# Surrogate-model predictions for materials that may not exist

Q: What does ML-r²SCAN+rVV10 with HSE06 band edges give for Cu(001) on BaF2(110) (fluorite structure)?
A: The Schottky barrier to the conduction band is 3.67 eV.

Q: What does ML-r2SCAN meta-GGA give for a Dy2Cu2GeO7(101) slab in No. 113 (from the bulk band edges) (remark: 4f levels left out)?
A: The VBM depth below vacuum is 5.80 eV.

Q: What does ML-r²SCAN+rVV10 give for a ScMgS4(001) slab in No. 19 (from the bulk band edges)?
A: The VBM depth below vacuum is 6.05 eV.

Task: estimate the ML-r²SCAN with HSE06 band edges result for O replacing P in InAl2P3 in No. 9 (remark: further charges may be stable).
Answer: ε(0/1−) − Ev 1.45 eV

Task: estimate the ML-r²SCAN+rVV10 result for GaSbSe3 in No. 36.
Answer: G 14.0 GPa

Task: estimate the ML-HSE06 hybrid DFT result for MgIn2SnN4 in Pmn21.
Answer: ΔHf -0.18 eV atom⁻¹

Q: What does ML-r2SCAN meta-GGA give for Sc4PNa6 in No. 65?
A: The estimated E_gap is 0.00 eV.

Q: What does ML-r²SCAN+rVV10 give for R-3m RbHoSe2(0001) on R-3c TeO3(0001), fit 2 (remark: this method failed a lab check)?
A: The work of separation is 1.25 J m-2.

Task: estimate the ML-r2SCAN meta-GGA result for a LaMgGa(102) slab in No. 62.
Answer: WF 2.99 eV

Q: What does ML-r2SCAN meta-GGA give for amorphous Hf50Ca44Co6 oxide (remark: a learned potential made the glass)?
A: The static dielectric constant is 16.0.

Q: What does ML-r²SCAN+rVV10 give for Im-3m Na(110) on Cmcm AgCuS(010) (remark: this method failed a lab check)?
A: The work of separation is 1.15 J m-2.

Task: estimate the ML-r2SCAN meta-GGA result for TmTaOs2 in No. 123.
Answer: free-carrier plasma frequency 3.59 eV